According to an ML model of the study of adsorption in HSE06 (starting from r2SCAN's structures), the (20-1) surface of Na2VGa2CuO7 (Cm) has an energy of adsorption of H2O from the Heyd–Scuseria–Ernzerhof (HSE06) functional of -0.82 eV.

At the ML-r2SCAN level, Zr2Ti2N3(11-2) (C2/m, monoclinic) shows a r²SCAN ΔE_ads(S) of -3.28 eV.

According to ML-RPBE, CaZnSi2O6(001) (C2/c, monoclinic) has an energy of oxygen adsorption with the revised Perdew–Burke–Ernzerhof (RPBE) functional of 3.24 eV.

According to an ML model of the study of adsorption in HSE06 (starting from r2SCAN+rVV10's structures), ZrAg2As2(011) (Pnma, orthorhombic) has a hybrid-DFT (HSE06) adsorption energy for *O of 0.18 eV.

At the ML-RPBE level, AgMg2InTe4(102) (I-42m, tetragonal) shows an energy of nitrogen adsorption with the revised Perdew–Burke–Ernzerhof (RPBE) functional of 1.86 eV.

At the ML-r2SCAN level, WTa(101) (Pnma, orthorhombic) shows a r2SCAN Ead(NH3) of -1.20 eV.

At the ML-r2SCAN level, LaAg5In2(110) (C2/m, monoclinic) shows a r²SCAN ΔE_ads(S) of -2.06 eV.

According to ML-RPBE, Sr2LaAu3(010) (Cmmm, orthorhombic) has an energy of nitrogen adsorption with the revised Perdew–Burke–Ernzerhof (RPBE) functional of 0.49 eV.